Estimated by a model fitted to DFT

crystal & symmetry & case & method & remark & result \\
\hline
α-Al₂O₃ & - & rhenium replacing aluminum adjacent to gallium replacing aluminum & ML-predicted HSE06 hybrid DFT & - & association energy (positive if bound) for Ga_Al⁰ + Re_Al³⁺ ⇌ (Ga_Al-Re_Al)³⁺ -0.04 eV \\
4H-SiC & P6₃mc & oxygen replacing silicon adjacent to fluorine replacing carbon & ML-predicted HSE06 hybrid DFT & - & association energy (positive if bound) for Fermi energy at the conduction band edge 4.09 eV \\
Si-I & - & iron interstitial defect adjacent to the vacancy & ML-predicted HSE06 hybrid DFT & shallow levels aren't counted & (0/1+) defect level above the top of the valence band 0.12 eV \\
monoclinic ZrO₂ & - & tin replacing zirconium adjacent to arsenic replacing zirconium & estimated HSE06 hybrid DFT & - & association energy (positive if bound) for As_Zr¹⁻ + Sn_Zr⁰ ⇌ (As_Zr-Sn_Zr)¹⁻ 0.19 eV \\
monoclinic HfO2 & P21/c & As on Hf's site next to a vacancy of O & surrogate HSE06 hybrid DFT & - & association energy (positive if bound) for As_Hf³⁻ + V_O¹⁻ ⇌ (As_Hf-V_O)⁴⁻ 1.86 eV \\
ZrSiO4 & I41/amd & interstitial C next to interstitial Cu & ML-estimated HSE06 hybrid DFT & shallow levels aren't counted & (3+/5+) defect level above the top of the valence band 2.25 eV \\
w-AlN & - & zinc replacing aluminum adjacent to arsenic replacing nitrogen & ML-predicted HSE06 hybrid DFT & shallow levels aren't counted & (3+/4+) defect level above the top of the valence band 0.41 eV \\
rutile GeO2 & P42/mnm & Ag on Ge's site next to F on O's site & ML-predicted HSE06 hybrid DFT & - & association energy (positive if bound) for Ag_Ge²⁻ + F_O¹⁺ ⇌ (Ag_Ge-F_O)¹⁻ 1.62 eV \\
wurtzite GaN & P63mc & In on Ga's site next to interstitial Mn & surrogate HSE06 hybrid DFT & shallow levels aren't counted & (0/1+) defect level above the top of the valence band 2.31 eV \\
monoclinic HfZrO₄ & Pc & native zirconium interstitial adjacent to the oxygen vacancy, alloy with ordered site occupancy & ML-estimated HSE06 hybrid DFT & - & association energy (positive if bound) for V_O²⁺ + Zrᵢ²⁺ ⇌ (V_O-Zrᵢ)⁴⁺ 0.66 eV \\
cubic CaF₂ & Fm3̄m & copper interstitial defect adjacent to aluminum replacing calcium & ML-HSE06 hybrid DFT & shallow levels aren't counted & (2+/3+) defect level below the bottom of the conduction band 6.6 eV \\
zinc-blende GaAs & F-43m & interstitial Cl next to interstitial Li & ML-HSE06 hybrid DFT & - & association energy (positive if bound) for neutral defects 1.27 eV \\